| crystal | space group | system | functional | remark | result |
|---|---|---|---|---|---|
| ML h-BN in contact with NiAl(110) | - | - | ML-r2SCAN+rVV10 | - | unrelaxed interfacial cleavage energy 0.3 J/m² |
| Co3Fe2Si3O12 | Ia-3d | neutral V_O, O-rich limit | ML-r2SCAN+U | - | defect formation energy 4.9 eV |
| film of CdSe(10-10) (P63mc) on CdO(100) (Fm-3m) | - | - | ML-r2SCAN+rVV10 | this method failed a lab check | ideal work of separation 0.6 J/m² |
| In0.1875Al0.125Ga0.6875As/Al0.125Ga0.875As0.5625Sb0.4375 heterostructure on a (001) InP substrate | - | - | ML-HSE06+SOC | this method failed a lab check | barrier height for holes going from In0.1875Al0.125Ga0.6875As to Al0.125Ga0.875As0.5625Sb0.4375 -0.3 eV |